Estimates, from a fitted model

For each compound: ML-estimated formation enthalpy [eV per atom]; ML-estimated bulk modulus [GPa]; ML-estimated volume per atom [Å³/atom]; ML-estimated Debye temperature [K]; ML-estimated thermal conductivity [W/(m K)]
LuZn5 (F-43m), -0.32, 90, 16.9, 330, 39.4
WF5, -2.57, 18, 14.5, 220, 2.16
AgAl3, -0.05, 80, 16.8, 350, 91
Li4Se (P-421c), -0.92, 27, 17.0, 380, 20.7
NaCClO, -1.34, 16, 18.3, 240, 1.95
Nd5As2O10F, -3.18, 110, 15.1, 350, 1.36
Cd5I4Br6, -0.93, 20, 32, 140, 0.87
AlPd3, -0.67, 170, 14.3, 330, 44.2
Si2Bi, 0.09, 57, 24, 250, 14.0
Nb3Ni, -0.11, 200, 16.3, 360, 11.0
NaTbTiO4, -3.28, 120, 12.6, 490, 2.02
GeAu (P6_3/mmc), -0.01, 100, 18.7, 180, 37.1
nickel pernitride, 0.24, 210, 8.3, 630, 31.9
Na7TaN4, -0.50, 54, 15.3, 390, 2.81
sodium metazirconate, -2.88, 80, 12.6, 530, 4.18
Sr15Si4, -0.25, 19, 43, 170, 0.77